Predictions of a model fitted to DFT

When ordered Ba₀.₂₅Sr₀.₇₅Sn (P4/mmm) is calculated with ML-r2SCAN meta-GGA, the imaginary part of the dielectric constant due to interband transitions at 1.25 eV is 18. We ran ML-r2SCAN meta-GGA on Pt3Ga (P2221) and found that its imaginary part of the dielectric constant due to interband transitions at 1.25 eV is 37. When SrIrGa3Si (Pmma) is calculated with ML-r2SCAN meta-GGA, the imaginary part of the dielectric constant due to interband transitions at 1.25 eV is 16. We ran ML-r2SCAN meta-GGA on Au₃Al (C2/m) and found that its imaginary part of the dielectric constant due to interband transitions at 1.25 eV is 25. When PrNi₂Zr₂ (I4/mmm) is calculated with ML-r2SCAN meta-GGA, the imaginary part of the dielectric constant due to interband transitions at 1.25 eV is 27. When Pt9AgTa2 (P4/mmm) is calculated with ML-r2SCAN meta-GGA, the imaginary part of the dielectric constant due to interband transitions at 1.25 eV is 39. We ran ML-r2SCAN meta-GGA on W₅Mo₄Ni (P4/mmm) and found that its imaginary part of the dielectric constant due to interband transitions at 1.25 eV is 46. We ran ML-r2SCAN meta-GGA on Sr3In2Ga9 (Immm) and found that its imaginary part of the dielectric constant due to interband transitions at 1.25 eV is 32. We ran ML-r2SCAN meta-GGA on Cu₅LaAg₄ (P4/mmm) and found that its imaginary part of the dielectric constant due to interband transitions at 1.25 eV is 26. We ran ML-r2SCAN meta-GGA on PdCu₂Pt (I4/mmm) and found that its imaginary part of the dielectric constant due to interband transitions at 1.25 eV is 28. We ran ML-r2SCAN meta-GGA on Ni₂Nb₇ (P3̄m1) and found that its imaginary part of the dielectric constant due to interband transitions at 1.25 eV is 54. We ran ML-r2SCAN meta-GGA on Ca₂Sn₇Ga (P4̄m2) and found that its imaginary part of the dielectric constant due to interband transitions at 1.25 eV is 31. When SrY2InSi (P4/nmm) is calculated with ML-r2SCAN meta-GGA, the imaginary part of the dielectric constant due to interband transitions at 1.25 eV is 18. When Y₄InSe₃ (R3̄m) is calculated with ML-r2SCAN meta-GGA, the imaginary part of the dielectric constant due to interband transitions at 1.25 eV is 18. We ran ML-r2SCAN meta-GGA on Y₄Au (Pm3̄m) and found that its imaginary part of the dielectric constant due to interband transitions at 1.25 eV is 26. We ran ML-r2SCAN meta-GGA on Ni₄Sn₃Ga (Pm) and found that its imaginary part of the dielectric constant due to interband transitions at 1.25 eV is 26. We ran ML-r2SCAN meta-GGA on BaSbAgGa (R3m) and found that its imaginary part of the dielectric constant due to interband transitions at 1.25 eV is 11. When Y₃SnSe₂ (C2/c) is calculated with ML-r2SCAN+rVV10, the imaginary part of the dielectric constant due to interband transitions at 1.25 eV is 6. When ordered Ta₂.₅Nb₂.₅Rh (C2/m) is calculated with ML-r2SCAN meta-GGA, the imaginary part of the dielectric constant due to interband transitions at 1.25 eV is 52. We ran ML-r2SCAN meta-GGA on Pd₃AlSi₅ (C2/c) and found that its imaginary part of the dielectric constant due to interband transitions at 1.25 eV is 14. We ran ML-r2SCAN meta-GGA on Cu6ZnAl3 (P3m1) and found that its imaginary part of the dielectric constant due to interband transitions at 1.25 eV is 12. We ran ML-r2SCAN meta-GGA on Lu₃Tc₄Si₁₃ (Pm3̄n) and found that its imaginary part of the dielectric constant due to interband transitions at 1.25 eV is 16. When V₃Te₂Se₂ (C2/m) is calculated with ML-r2SCAN meta-GGA, the imaginary part of the dielectric constant due to interband transitions at 1.25 eV is 10. We ran ML-r2SCAN meta-GGA on Ag₃La₄O₁₂ (Im3̄) and found that its imaginary part of the dielectric constant due to interband transitions at 1.25 eV is 1.4. We ran ML-r2SCAN meta-GGA on Pb₂Ru₆In (P6₃/mmc) and found that its imaginary part of the dielectric constant due to interband transitions at 1.25 eV is 43. When Ni2CuTi (Fm-3m) is calculated with ML-r2SCAN meta-GGA, the imaginary part of the dielectric constant due to interband transitions at 1.25 eV is 21. When Y₄IrTeSe₂ (P2/m) is calculated with ML-r2SCAN+rVV10, the imaginary part of the dielectric constant due to interband transitions at 1.25 eV is 5.5. We ran ML-r2SCAN meta-GGA on TiZn₂Ge₂ (Cmcm) and found that its imaginary part of the dielectric constant due to interband transitions at 1.25 eV is 36. When Pr₃ZnIn₄Au (R3̄m) is calculated with ML-r2SCAN meta-GGA, the imaginary part of the dielectric constant due to interband transitions at 1.25 eV is 32. When Au4GeBi2Sb (I4/mmm) is calculated with ML-r2SCAN+rVV10, the imaginary part of the dielectric constant due to interband transitions at 1.25 eV is 34. We ran ML-r2SCAN meta-GGA on Zn₂Cd₁₂SnBi (P2₁/m) and found that its imaginary part of the dielectric constant due to interband transitions at 1.25 eV is 54. When Zn₁₅Pd (Pm3̄m) is calculated with ML-r2SCAN meta-GGA, the imaginary part of the dielectric constant due to interband transitions at 1.25 eV is 49.